Surrogate-model predictions

{"compound": "Pm-3m ThRh3(110) on P21/c Ba3As14(010)", "method": "ML-r²SCAN+rVV10", "remark": "this method failed a lab check: work of separation", "ideal work of separation [J m-2]": 3.02}
{"compound": "TiN(001) on LaGaO3(120) (orthorhombic perovskite structure)", "method": "ML-r²SCAN+rVV10", "remark": "this method failed a lab check: a work of adhesion's change between two substrates", "ideal work of separation [J m-2]": 1.18}
{"compound": "K(111)/Ag3AsS4(010)", "method": "ML-r²SCAN+rVV10", "remark": "this method failed a lab check: work of separation", "ideal work of separation [J m-2]": 1.5}
{"compound": "Ba2In2O5(100)/NaRhO2(10-14)", "method": "ML-r²SCAN+rVV10", "ideal work of separation [J m-2]": 1.66}
{"compound": "LaCu2(10-10)/Ta2B(101)", "method": "ML-r²SCAN+rVV10", "ideal work of separation [J m-2]": 4.04}
{"compound": "Ni3Se2(01-12)/GaSb(110)", "method": "ML-r²SCAN+rVV10", "remark": "this method failed a lab check: work of separation", "ideal work of separation [J m-2]": 1.21}
{"compound": "I41/amd BaCu2O2(100) on F-43m BeTe(110)", "method": "ML-r²SCAN+rVV10", "ideal work of separation [J m-2]": 0.55}
{"compound": "V5Si3(110)/RbTbSe2(10-14)", "method": "ML-r²SCAN+rVV10", "remark": "this method failed a lab check: work of separation", "ideal work of separation [J m-2]": 1.32}